# Predictions of a model fitted to DFT for known or invented materials

Calculations on the interface between Mo3Ir and amorphous ZrO2 with ML-r2SCAN (remark: a learned potential made the glass; this method failed a lab check) yield an effective work function of 4.13 eV.